Estimates for ideal, clean interfaces

surrogate r²SCAN+rVV10 gives a Pd (001) coating on BaWO$_{4}$ (101) (remark: this method failed a lab check: a work of adhesion's change between two substrates) an ideal work of separation of 0.7 J/m^2.
surrogate r²SCAN+rVV10 predicts that cubic Co$_{2}$FeAl (100) grown on cubic Ca$_{4}$Al$_{6}$O$_{13}$ (100) (remark: this method failed a lab check: work of separation) has an ideal work of separation of 1.2 J/m^2.
surrogate r²SCAN+rVV10 gives P6/mmm SrPd5(0001) on P6/mmm ZrB2(10-11) an ideal work of separation of 4 J/m^2.
surrogate r²SCAN+rVV10 predicts that cubic CoAl (100) grown on trigonal TiSe$_{2}$ (0001) has an ideal work of separation of 2.5 J/m^2.
surrogate r²SCAN+rVV10 gives a Pb (111) coating on HfSi$_{2}$ (111) (remark: this method has passed no lab check, and failed one on pairs that react) an ideal work of separation of 1.2 J/m^2.
surrogate r²SCAN+rVV10 gives a Nb (110) coating on Li$_{3}$PO$_{4}$ (010) (remark: this method failed a lab check: a work of adhesion's change between two substrates) an ideal work of separation of 0.7 J/m^2.
surrogate r²SCAN+rVV10 gives tetragonal PdHg (101) grown on tetragonal TeO$_{2}$ (100) (remark: this method failed a lab check: work of separation) an ideal work of separation of 0.6 J/m^2.
surrogate r²SCAN+rVV10 predicts that cubic ScAl$_{3}$ (110) grown on orthorhombic Cu$_{2}$GeTe$_{3}$ (010) has an ideal work of separation of 1.6 J/m^2.
surrogate r²SCAN+rVV10 gives hexagonal TaSi$_{2}$ (10-10) grown on trigonal Sc$_{2}$C (01-11) an ideal work of separation of 3.1 J/m^2.
surrogate r²SCAN+rVV10 predicts that F-43m ZnSe(110) on R-3m Ba3As2O8(01-12) has an ideal work of separation of 0.9 J/m^2.
surrogate r²SCAN+rVV10 gives orthorhombic HfSi (001) grown on cubic Nb$_{3}$Au (110) an ideal work of separation of 3.7 J/m^2.
surrogate r²SCAN+rVV10 predicts that tetragonal ZrH$_{2}$ (101) grown on cubic NdTe (100) has an ideal work of separation of 1.1 J/m^2.
surrogate r²SCAN+rVV10 gives cubic SiGe (110) grown on cubic Ca$_{3}$SnO (110) an ideal work of separation of 1.6 J/m^2.
surrogate r²SCAN+rVV10 predicts that P-3m1 Ta2C(0001) on R-3m Sb2Te2Se(0001) (remark: this method failed a lab check: work of separation) has an ideal work of separation of 2.5 J/m^2.
surrogate r²SCAN+rVV10 predicts that R-3m KDyS2(0001) on Pmc21 AlInN2(010) [wurtzite (10-10)] has an ideal work of separation of 0.4 J/m^2.
surrogate r²SCAN+rVV10 predicts that R-3m Ba2NF(01-12) on P-6c2 BaTiSi3O9(0001) has an ideal work of separation of 0.9 J/m^2.